Every entry in this file is a machine-learned estimate of what the listed functional would return, not a calculated or measured result. Some random noise has been added.

When a layer of Ta(110) on a substrate of wurtzite-type BeO(11-20) with Cr at a coverage of 1 ML sandwiched between them (remark: this method failed a lab check: a work of adhesion's change between two substrates) is treated with ML-predicted r2SCAN+rVV10, the relaxed separation work is 1.8 J/m².
The predicted interfacial work of separation for Ru(0001) on BaO-ended BaZrO3(001) (cubic perovskite structure) with 5.7e14 Cr atoms per square centimetre where the two meet (remark: this method failed a lab check: a work of adhesion's change between two substrates), using ML-predicted r2SCAN+rVV10, is about 2.29 J/m².
At the ML-predicted r2SCAN+rVV10 level, the relaxed separation work (lower of the values for leaving the impurity on the film or on the substrate) for a film of Pt(001) on InTaO4(010) (wolframite structure) with 7.0e14 atoms/cm² of B at the interface (remark: this method failed a lab check: a work of adhesion's change between two substrates) is 2.0 J/m².
For reference, the ML-predicted r2SCAN+rVV10 work of separation (relaxed, with the impurity staying on whichever surface gives the lower energy) for Sn(100) in contact with ε-TaN-type TaN(11-20) across an interface containing O at a coverage of 0.92 ML (remark: this method has passed no lab check, and failed one on pairs that react) is 1.3 J/m².
The work of separation that ML-predicted r2SCAN assigns to the Ru(0001)-on-Zr-ended ZrB2(0001) (aluminium diboride structure) interface carrying B at a coverage of 1/3 ML (remark: not checked against measurements) is 5.10 J/m2.
For the TiN(001)/MgO(110) (rock salt structure) interface with Cr at 5.4 atoms per nm² (remark: not checked against measurements), the work of separation (relaxed separated slabs minus the joined interface, per unit area, with the impurity on its preferred side) expected from ML-predicted r2SCAN is 1.57 J/m2.
When Au(111) on zinc blende-type SiC(110) with 7.5 Ti atoms per square nanometre trapped beneath the film (remark: not checked against measurements) is treated with ML-predicted r2SCAN, the work of adhesion (energy per area to part the interface into relaxed surfaces, leaving the impurity where the energy is lower) is 3.02 J/m².
When Ta-ended Ta2B(001) (CuAl2 structure) coated with NiAl(110), with a sheet density of 3.7e14 Zr atoms per cm² at the boundary (remark: this method has passed no lab check, and failed one on pairs that react) is treated with ML-predicted r2SCAN+rVV10, the relaxed work of separation (impurity left on the energetically preferred surface) is about 2.6 J/m².
Evaluating the relaxed work of separation (impurity left on the energetically preferred surface) for the Ga(010)/WSi2(101) (molybdenum disilicide structure) stack with 11.1 atoms/nm² of Cl between the layers (remark: this method has passed no lab check, and failed one on pairs that react) with ML-predicted r2SCAN+rVV10 gives 0.6 J/m².
The ML-predicted r2SCAN prediction for the film-substrate work of separation (including relaxation, with the impurity remaining on the surface where it is more stable) of IrO2(100) (rutile structure) coated with W(110), with a sheet density of 1.2e15 O atoms per cm² at the boundary (remark: not checked against measurements) is 0.5 J/m².
For the Cr(110)/Ni2Si(100) (Co2Si structure) stack with 1.2e15 Cl atoms per square centimetre between the layers (remark: not checked against measurements), the relaxed work of separation expected from ML-predicted r2SCAN is 0.49 J/m2.
System: Pt(111) on andalusite-type Al2SiO5(101) with S at 0.83 monolayer coverage trapped beneath the film (remark: not checked against measurements); functional: ML-predicted r2SCAN; relaxed separation work: about 0.23 J/m2.
Property: film-substrate work of separation (including relaxation, with the impurity remaining on the surface where it is more stable); system: an overlayer of Co(0001) on Ti-ended tetragonal perovskite-type PbTiO3(100) with a sheet density of 4.6e14 Zr atoms per cm² at the buried interface (remark: this method failed a lab check: a work of adhesion's change between two substrates); ML-predicted r2SCAN+rVV10 value: about 2.6 J/m².
For the CoAl(110)/B-ended aluminium diboride-type ScB2(0001) junction incorporating 0.19 ML of O (remark: not checked against measurements), the work of separation expected from ML-predicted r2SCAN is about 2.69 J/m2.
Checked the ML-predicted r2SCAN interfacial work of separation (both surfaces relaxed, impurity retained by the one that binds it more strongly) for the Pt(111)/RuO2(100) (rutile structure) stack with a sheet density of 1.2e15 Al atoms per cm² between the layers (remark: not checked against measurements) and got about 3.2 J/m².
